Surrogate-model predictions

Calculations on Ba on Hf's site next to interstitial N in monoclinic HfO2 [P21/c] with ML-predicted HSE06 yield a fixed-charge binding energy for Ba_Hf(-2) + N_i(+1) → Ba_Hf–N_i(-1) of 1.45 eV.